Estimates for ideal, clean interfaces

Compound & Method & Remark & Work of separation [J/m²] \\
\hline
YIr2(100)/TaRu(111) stack & surrogate r2SCAN+rVV10 & - & 4.9 \\
P63/mmc MoS2(0001) on C2/c SrGa4O7(001) & surrogate r2SCAN+rVV10 & - & 0.3 \\
I41md TaAs(001) on Pnma SrZnO2(001) & surrogate r2SCAN+rVV10 & this method failed a lab check: work of separation & 2.6 \\
Mo2GaC(10-12)/hafnium ditelluride (0001) stack & surrogate r2SCAN+rVV10 & - & 1.2 \\
gallium phosphide (100)/aluminum arsenide (100) stack & surrogate r2SCAN+rVV10 & - & 2.3 \\
TiRu(100)/Gd2BiO2(103) stack & surrogate r2SCAN+rVV10 & - & 2.7 \\
HoTl(110)/tantalum carbide (100) stack & surrogate r2SCAN+rVV10 & - & 2.1 \\
barium peroxide (001)/calcium manganite (010) stack & surrogate r2SCAN+rVV10 & - & 1.8 \\